Provenance: each value below was estimated by a machine-learned model emulating the named method, and none was calculated or measured. Some random noise has been added.

The ML-r2SCAN value of the interface segregation energy (referenced to the dopant inside the semiconductor, negative if the best interface site attracts it) for one Zn atom in an interstitial position where Ti2Ga3 (relaxed from COD 1522704) meets Si(111) (remark: an idealized interface) is -2.3 eV.
As for Se on the Si sublattice at the interface that Si(111) forms with Ir2Si (Co2Si type) (remark: an idealized interface), the bulk-to-interface transfer energy (dopant energy at the best interface site minus that in the semiconductor) with ML-r2SCAN comes out at -1.42 eV.
The interfacial dopant segregation energy obtained with ML-r2SCAN for an extra Zr atom between lattice sites at an interface site in the Re/Si(001) stack (remark: an idealized interface) is -3.2 eV.
Turning to a single O interstitial placed at the HfRh-on-Si(001) interface (remark: an idealized interface), the ML-r2SCAN solute segregation energy (energy with the dopant at its preferred interface site less that with it in the semiconductor) amounts to -0.44 eV.
The short answer is that the ML-r2SCAN interfacial dopant segregation energy for an extra Ni atom between lattice sites at the interface between Nb3Ge (A15) and Ge(111) (remark: an idealized interface) is -1.5 eV.
Note that the ML-r2SCAN bulk-to-interface transfer energy (dopant energy at the best interface site minus that in the semiconductor) for Cr at an interstitial site at the buried interface of ScGa2 (relaxed from COD 1523235)-covered SiGe(001) (remark: an idealized interface) is -1.69 eV.
We consider the Nb_i defect at the buried interface of PdH-covered Si(111) (remark: an idealized interface), for which the ML-r2SCAN segregation energy per dopant atom is about -2.12 eV.
Turning to the S-on-Si substitution at the interface between Yb and Si(001) (remark: an idealized interface), the ML-r2SCAN interfacial dopant segregation energy amounts to -2.66 eV.
In the ML-r2SCAN description of the Cu interstitial at the interface of V3Sn on Si(110) (remark: an idealized interface), the segregation energy (energy change on moving the dopant from inside the semiconductor to its most stable interface site) is -1.56 eV.
We consider an extra Ni atom between lattice sites at the interface of W on Si(111) (remark: an idealized interface), for which the ML-r2SCAN interface segregation energy (referenced to the dopant inside the semiconductor, negative if the best interface site attracts it) is -1.8 eV.
In ML-r2SCAN, the energy of segregation (dopant at the optimal interface site minus dopant in the semiconductor) associated with an interface between K and Si(001) containing an interstitial F atom (remark: an idealized interface) is -3.6 eV.
Density functional theory with ML-r2SCAN puts the segregation energy (minimum dopant energy over interface sites minus its energy within the semiconductor) for a single Mo interstitial sitting between the NiSi2 film and the Si(110) surface (remark: an idealized interface) at -2.5 eV.
The ML-r2SCAN result for the segregation energy (dopant energy at the best interface site minus that inside the semiconductor) of an interface between YZn3 (relaxed from COD 2106397) and Si(110) containing one Al atom in an interstitial position (remark: an idealized interface) is -2.59 eV.
ML-r2SCAN best-site segregation energy for an extra Pt atom between lattice sites at an interface site in the amorphous HfO2/Ge(001) stack (remark: an idealized interface; a learned potential made the glass): -0.8 eV.
This section concerns Ti at an interstitial site at the plane of contact between YB2 (relaxed from COD 1510853) and Si(111) (remark: an idealized interface), whose segregation energy (dopant energy at the best interface site minus that inside the semiconductor) in ML-r2SCAN is about -0.61 eV.
For an extra Ru atom between lattice sites at an interface site in the Ti5Ge3/Ge(001) stack (remark: an idealized interface), the ML-r2SCAN segregation energy per dopant atom is -3.3 eV.
The value we adopt for the ML-r2SCAN segregation energy (dopant energy at the best interface site minus that inside the semiconductor) of one W atom in an interstitial position in the interfacial region of amorphous Ga2O3/Si(001) (remark: an idealized interface; a learned potential made the glass) is about -0.1 eV.
